# Properties predicted by machine learning for real and hypothetical materials (not simulated directly)

[ML-r2SCAN] monoclinic Mg₂(O₂)F₂(110) surface in C2/m, no. 12, from the bulk band edges: VBM depth below vacuum = 6.30 eV
[ML-HSE06] Ag2CrO4 in I-42m, (102) surface, from the bulk band edges: VBM depth below vacuum = 7.17 eV